At the ML-r2SCAN meta-GGA level, Nb5Ru4Zr (P4/mmm) shows an elastic stiffness constant C66 of 61.0 GPa. At the ML-r2SCAN meta-GGA level, Tc2CuIn8 (P4/mmm) shows an elastic stiffness constant C66 of 38.9 GPa.